ML estimates:

With ML-r²SCAN with HSE06 band edges, we obtain for Hf2Si on diamond(110) (remark: this method failed a lab check) an electron barrier of 4.30 eV. With ML-HSE06, we obtain for Sc3Al5V6Cr3Ir3O30 [P2_1, no. 4] a predicted band gap of 2.29 eV.